At the ML-HSE06 level, a missing tungsten atom (v_W) in W2Ca3Sr3N8 (Pmn21, orthorhombic) (remark: further charges may be stable) shows a transition level above valence band (+1/0) of 2.0 eV. According to an ML model of a dielectric-dependent hybrid+SOC, AgTa0.25Nb0.75O3/SrZr0.25Ti0.75O3 on PrScO3(001) (remark: this method failed a lab check) has a hole barrier from the first layer into the second of 0.6 eV. According to ML-r2SCAN, InAlAs2 (001) with a Mo3Ga overlayer has an interface energy of 1.4 J/m². According to ML-r2SCAN+rVV10 with HSE06 band edges, the orthorhombic Sc2S3 (001)/rhombohedral NiBr2 (0001) heterojunction has a valence offset (film less substrate) of 1.6 eV.